Within ML-r²SCAN, quasi-harmonic to first order, TiTa4Ge2P8 (Imm2) is found to have a r2SCAN-calculated average linear thermal expansivity at T = 300 K of 7 ppm/K.
Within ML-r²SCAN, quasi-harmonic to first order, Cd2As2O7 (C2/c) is found to have a r2SCAN-calculated average linear thermal expansivity at T = 300 K of 4 ppm/K.
Within ML-r²SCAN, quasi-harmonic to first order, MnGe (P213) is found to have a r2SCAN-calculated average linear thermal expansivity at T = 300 K of 27 ppm/K.
Hf2TiC3 (P4/nmm) was studied in ML-r²SCAN, where its mean linear CTE at 300 K equals 6 ppm/K.
Within ML-r²SCAN, Ba5Ca4Zr5O19 (Cmmm) is found to have a mean linear CTE at 300 K of 9 ppm/K.
ZrSmN2 (R3m) was studied in ML-r²SCAN, quasi-harmonic to first order, where its r2SCAN-calculated average linear thermal expansivity at T = 300 K equals 7 ppm/K.
Within ML-r²SCAN, quasi-harmonic to first order, SmReNi (Imma) is found to have a r2SCAN-calculated average linear thermal expansivity at T = 300 K of 9 ppm/K.
Pd7RhWO11 (P21) was studied in ML-r²SCAN+U, where its mean linear CTE at 300 K equals 5 ppm/K.
RaSe3O4 (P-62c) was studied in ML-r²SCAN, quasi-harmonic to first order, where its r2SCAN-calculated average linear thermal expansivity at T = 300 K equals 21 ppm/K.
Within ML-r²SCAN, PtTl2Ti4Na4O15 (C2/m) is found to have a mean linear CTE at 300 K of 11 ppm/K.
Al2Ti3O (P4_132) was studied in ML-r²SCAN, quasi-harmonic to first order, where its r2SCAN-calculated average linear thermal expansivity at T = 300 K equals 8 ppm/K.
Within ML-r²SCAN, CuCaS2O7 (Ama2) is found to have a mean linear CTE at 300 K of 13 ppm/K.
NiPt3Ga4 (P4/nmm) was studied in ML-r²SCAN, where its mean linear CTE at 300 K equals 14 ppm/K.
Au2In3MnLu2 (P3m1) was studied in ML-r²SCAN, quasi-harmonic to first order, where its r2SCAN-calculated average linear thermal expansivity at T = 300 K equals 14 ppm/K.
Ga2BeO4 (I-42d) was studied in ML-r²SCAN, quasi-harmonic to first order, where its r2SCAN-calculated average linear thermal expansivity at T = 300 K equals 3 ppm/K.
BiMg23Y6 (Fm-3m) was studied in ML-r²SCAN, quasi-harmonic to first order, where its r2SCAN-calculated average linear thermal expansivity at T = 300 K equals 16 ppm/K.
Hf6C2N5 (C2/m) was studied in ML-r²SCAN, quasi-harmonic to first order, where its r2SCAN-calculated average linear thermal expansivity at T = 300 K equals 6 ppm/K.
RhNiTa (Pnma) was studied in ML-r²SCAN, quasi-harmonic to first order, where its r2SCAN-calculated average linear thermal expansivity at T = 300 K equals 8 ppm/K.
Within ML-r²SCAN, quasi-harmonic to first order, Ni4Y3Ti2 (C2/m) is found to have a r2SCAN-calculated average linear thermal expansivity at T = 300 K of 11 ppm/K.
Within ML-r²SCAN, quasi-harmonic to first order, Ba15Sc16Te (I-43m) is found to have a r2SCAN-calculated average linear thermal expansivity at T = 300 K of 16 ppm/K.
Al2Se5 (I4/m) was studied in ML-r²SCAN+rVV10, where its mean linear CTE at 300 K equals 14 ppm/K.
Within ML-r²SCAN, quasi-harmonic to first order, Ti3W2 (R-3m) is found to have a r2SCAN-calculated average linear thermal expansivity at T = 300 K of 7 ppm/K.
Within ML-r²SCAN, quasi-harmonic to first order, CdCa3 (P6_3/mmc) is found to have a r2SCAN-calculated average linear thermal expansivity at T = 300 K of 18 ppm/K.
Zr3CsN4 (R-3m) was studied in ML-r²SCAN, where its mean linear CTE at 300 K equals 9 ppm/K.
Within ML-r²SCAN, BiSbO4 (I41/amd) is found to have a mean linear CTE at 300 K of 6 ppm/K.
Mg5Si3Ge2As10 (I-42d) was studied in ML-r²SCAN, where its mean linear CTE at 300 K equals 5 ppm/K.
Within ML-r²SCAN, quasi-harmonic to first order, RhV2Ta (Ama2) is found to have a r2SCAN-calculated average linear thermal expansivity at T = 300 K of 6 ppm/K.
NiCr3TiTe10S4 (P4/mmm) was studied in ML-r²SCAN, quasi-harmonic to first order, where its r2SCAN-calculated average linear thermal expansivity at T = 300 K equals 13 ppm/K.
Within ML-r²SCAN+rVV10, quasi-harmonic to first order, Fe6PoTeIr4S24 (P3) is found to have a r2SCAN-calculated average linear thermal expansivity at T = 300 K of 8 ppm/K.
Within ML-r²SCAN, ZnAl5Hf5Ge4P4 (Pm) is found to have a mean linear CTE at 300 K of 10 ppm/K.
Within ML-r²SCAN, quasi-harmonic to first order, Sn3Sb8 (R-3m) is found to have a r2SCAN-calculated average linear thermal expansivity at T = 300 K of 14 ppm/K.
Within ML-r²SCAN+rVV10, Cd8SrSe9S2 (I-4m2) is found to have a mean linear CTE at 300 K of 4 ppm/K.